Rough figures, taken from calculations and perturbed at random

monoclinic HfO2 in P21/c, Mg on Hf's site next to Y on Hf's site / approximate HSE06 / (-/3-) thermodynamic transition level above the valence band edge: 1.58 eV
monoclinic HfZrO4 in Pc, nitrogen atom occupying an oxygen lattice site paired with an yttrium atom occupying a zirconium lattice site, ordered alloy / approximate HSE06 / (3+/2+) thermodynamic transition level above the valence band edge: 1.47 eV
GaN, cadmium atom occupying a gallium lattice site paired with a silicon atom occupying a gallium lattice site / approximate HSE06 / (+/0) thermodynamic transition level above the valence band edge: -0.04 eV